A fitted model's guesses for real and hypothetical materials

BiCrGeO5 (C2/c)
functional: ML-r2SCAN meta-GGA
predicted E_gap: 1.92 eV

Pm-3m Ti3AlC(110) on P-31m Li2ZrF6(10-10)
functional: ML-r²SCAN+rVV10 with HSE06 band edges
remark: this method failed a lab check
electron injection barrier: 1.04 eV